# Predictions of a model fitted to DFT for real and hypothetical materials (not calculations)

Within ML-r2SCAN+rVV10, Pr$_{8}$Se$_{3}$S$_{8}$O in P2$_{1}$/c is found to have an E$_{form}$ of -2.49 eV per atom.
Within ML-r2SCAN meta-GGA, Cu$_{6}$Ba$_{2}$KCs$_{2}$F$_{21}$ in P-42m is found to have an E$_{form}$ of -2.52 eV per atom.
Within ML-r2SCAN meta-GGA, NaCs$_{2}$P$_{3}$O$_{6}$S$_{3}$ in P2$_{1}$3 is found to have an E$_{form}$ of -1.91 eV per atom.
Within ML-r2SCAN meta-GGA, As$_{4}$Si$_{2}$C$_{5}$ in P2$_{1}$/c is found to have an E$_{form}$ of 0.09 eV per atom.
Within ML-r2SCAN meta-GGA, Ti2Ir5Ge in Pbam is found to have an E$_{form}$ of -0.79 eV per atom.
Ti$_{6}$TaHf$_{2}$Se$_{12}$ in C2/m was studied in ML-r2SCAN meta-GGA, where its E$_{form}$ equals -1.31 eV per atom.
LiBeAl$_{3}$NO$_{2}$F$_{13}$ in R3m was studied in ML-r2SCAN+rVV10, where its E$_{form}$ equals -3.09 eV per atom.
Within ML-r2SCAN meta-GGA, Al$_{2}$Au$_{2}$Zr in P4/nmm is found to have an E$_{form}$ of -0.56 eV per atom.